Q: What does ML-r2SCAN give for Rh₃Ga (Pmmm, No. 47)?
A: The elastic shear modulus is 92 GPa.

Task: estimate the ML-r2SCAN+rVV10 result for amorphous SrO–WO<sub>3</sub>–GeO<sub>2</sub>–SiO<sub>2</sub> (54 mol% SrO, 18 mol% WO<sub>3</sub>, 14 mol% GeO<sub>2</sub>, 14 mol% SiO<sub>2</sub>) (remark: a learned potential made the glass).
Answer: Young's modulus 52.4 GPa

Task: estimate the ML model of the study of a defect (r2SCAN, against HSE06's band edges) result for an interstitial hydrogen atom in Sc₃IrO₆ (R-3, No. 148) (remark: further charges may be stable).
Answer: defect formation energy for a midgap Fermi level, minimized over the allowed atomic chemical potentials 2.03 eV

Q: What does ML-r2SCAN+rVV10 give for C₁₄H₁₄BrNO₂S (P-1, No. 2)?
A: The hole effective mass mp* is 10.0 mₑ.

Task: estimate the ML-r2SCAN+rVV10 result for SiN2 (Pa-3).
Answer: hole effective mass mp* 0.80 mₑ

Task: estimate the ML-r2SCAN result for ZrSi2 on AlN(0001).
Answer: interfacial energy σ 1.76 J/m^2

Q: What does ML-r2SCAN give for LaAgAl6 (P4/mmm)?
A: The Drude plasma frequency is 3.57 eV.

Task: estimate the ML-r2SCAN result for SrCu₂P₂ (P4/nmm, No. 129).
Answer: Drude plasma frequency 4.64 eV